ML-r2SCAN+rVV10 gives the neutral point defect V_Mg in Br12Mg2Zn5 in P21/m (Mg-rich limit) an E_f of 2.48 eV.